Approximate values from a learned model for known or invented materials (not first-principles results):

We ran ML-r2SCAN+rVV10 with HSE06 band edges on a cadmium(0001)/potassium chloride (001) stack and found that its Φ_Bn is 2.8 eV. When LaCuSiTe4 (P21, No. 4) is calculated with ML-r2SCAN+rVV10, the estimated electronic band gap is 0.9 eV. We ran ML-r2SCAN+rVV10 on Ag2Ge2Pt6Se11 (P4mm, No. 99) and found that its heat of formation is -0.3 eV/atom. When CaPSn (Pnma) is calculated with ML-HSE06, the estimated electronic band gap is 0.0 eV. When Au2RhPdZn2 (P-3m1, No. 164) is calculated with ML-r2SCAN, the bulk modulus is 164 GPa. We ran ML-r2SCAN on a crystalline TlInN2/a-ZrO2 gate stack (remark: a learned potential made the glass) and found that its work of separation W_sep without relaxation is 1.6 J/m2. We ran an ML model of a dielectric-dependent hybrid with spin–orbit coupling on the BaTi0.75Ge0.25O3/BiAl0.25Sc0.75O3 interface on SrTiO3(001) (remark: this method failed a lab check) and found that its E_v(BaTi0.75Ge0.25O3) - E_v(BiAl0.25Sc0.75O3) is -1.0 eV. We ran an ML model of the study of a defect (r2SCAN+rVV10, against HSE06's band edges) on an interstitial Pd atom (Pd(i)) in SnPbSe2 (R-3m, No. 166) (remark: further charges may be stable) and found that its defect formation energy E_f (E_F at midgap, most favorable chemical potentials) is 1.1 eV. When a copper(001)/β-silicon nitride-type silicon nitride (0001) stack is calculated with ML-r2SCAN+rVV10 with HSE06 band edges, the Φ_Bn is 3.8 eV. When an a-Ga0.7Lu0.3O1.09N0.27/gallium nitride gate stack is calculated with ML-r2SCAN with hybrid band edges (remark: a learned potential made the glass; this method failed a lab check), the conduction band discontinuity (Ga0.7Lu0.3O1.09N0.27 relative to GaN) is 0.5 eV. When Sn2SeS (Pmc21, No. 26) is calculated with ML-r2SCAN, averaged at 300 K, over all directions, the average effective mass of holes is 0.5 m_e. When Cs3C14 (C2/m, No. 12) is calculated with ML-r2SCAN, the mean linear CTE at room temperature is 16 10⁻⁶/K. We ran ML-HSE06 on a C atom occupying an O lattice site (C(O)) in Ca2GeO4 (I4/mmm, No. 139) (remark: further charges may be stable) and found that its (0/1-) defect level above the top of the valence band is 2.8 eV. We ran ML-r2SCAN with hybrid band edges on amorphous Ti0.6Ba0.4O1.6 on 4H-SiC (remark: a learned potential made the glass; this method failed a lab check) and found that its conduction band discontinuity (Ti0.6Ba0.4O1.6 relative to 4H-SiC) is 0.2 eV. We ran ML-r2SCAN+rVV10 on niobium(100) deposited on sodium bromide (110), coincidence cell 2 (remark: this method failed a lab check) and found that its work of separation (WoS) is 0.7 J/m2. When PbTaTi2C2 (P2/m, No. 10) is calculated with ML-r2SCAN, the estimated electronic band gap is 0.0 eV.